{"compound": "MgSc3GeN5", "space_group": "P-1", "system": "interstitial As", "method": "an ML model of the study of a defect (r²SCAN, against HSE06's band edges)", "remark": "further charges may be stable", "E_form (mid-gap Fermi level, growth conditions favoring the defect) [eV]": 6.82}
{"compound": "Ba2PdSiO6", "space_group": "Pmm2, orthorhombic", "system": "(114)-oriented surface", "method": "ML-r²SCAN+rVV10", "ionization potential (IP) [eV]": 5.22}
{"compound": "Cs6CdTl6Sn6", "space_group": "R-3, rhombohedral", "method": "ML-r²SCAN, quasi-harmonic to first order", "direction-averaged linear expansion coefficient αL(300 K) computed with the r2SCAN functional [10⁻⁶/K]": 26.9}
{"compound": "Ba8Ca23ScO32", "space_group": "P4/mmm, tetragonal", "method": "ML-PBE0", "formation enthalpy [eV atom⁻¹]": -2.88}
{"compound": "Ba2LaSc2AlO8", "space_group": "Pmc21", "method": "ML-DFT-r2SCAN", "formation enthalpy [eV atom⁻¹]": -3.53}
{"compound": "BiRh2Te3", "space_group": "P2_1, monoclinic", "system": "(001)-oriented surface", "method": "ML-RPBE", "ΔE_Cl (RPBE) [eV]": -0.07}
{"compound": "BaTiSi3O9(0001)/HgCdO2(100) stack", "method": "ML-r²SCAN+rVV10", "remark": "this method failed a lab check", "W_sep [J m-2]": 1.42}
{"compound": "NaBr(100)/InSb(110) junction", "method": "ML-r²SCAN+rVV10 with HSE06 band edges", "VBO (NaBr relative to InSb) [eV]": -2.72}